Learned estimates of DFT results for real and hypothetical materials

We ran ML-DFT (r2SCAN) on Ti4MoNi in P4/mmm, No. 123 and found that its root-mean-square Fermi velocity is 2.9 ×10⁵ m/s.
When TaCu2Pd in P4/mmm is calculated with ML-DFT (r2SCAN), the ε″ (interband, 1 eV) is 38.
When Ti8MoSi2 in C2/m, No. 12 is calculated with ML-DFT (r2SCAN), the ε″ (interband, 0.5 eV) is 76.
When Zn2SnPd2Rh5Au2 in Immm is calculated with ML-DFT (r2SCAN), the crystal density is 13 g/cm3.
When MnTi3Sn2(AsO4)6 in R3, No. 146 is calculated with ML-r2SCAN+U, the predicted change in the smallest direct energy gap per unit volumetric strain is 2.1 eV.
We ran ML-r2SCAN with spin–orbit coupling on Sc6Si4Ge8O33 in P4/ncc and found that its spin-splitting coefficient α_CB is 0.000 eV Å.
We ran ML-r2SCAN+U on Cu3PdO3 in Pmma, No. 51 and found that its site magnetic moment (max.) is 0.6 μB.
When TbDyC4 in C2/m, No. 12 is calculated with ML-DFT (r2SCAN), the phonon free energy F_ph(50 K) is 83 meV/atom.